Estimates from a network trained on simulations for known or invented materials

* orthorhombic Zn2SnO4(010) [spinel (110)]/rhombohedral RbTmS2(0001) interface: ML-r²SCAN+rVV10 with HSE06 band edges (remark: 4f levels left out) VBO (film − the substrate) -1.94 eV